Crystal  Space group  Functional  Electron effective mass [m0]
RbCr5In2S11  Cc, no. 9  ML-DFT-r2SCAN  2.36
Ca(HF2)F  Cmce, no. 64  ML-DFT-r2SCAN  0.61